ML estimates for real and hypothetical materials (not first-principles results):

[ML-DFT (r2SCAN)] V10Pd3Pt3Rh6 (P63/m): shear elastic modulus = 95 GPa
[ML-r2SCAN+rVV10] Fm-3m ScS(100) on R-3m MgAl2Se4(0001) (remark: this method failed a lab check): W_sep = 0.35 J/m²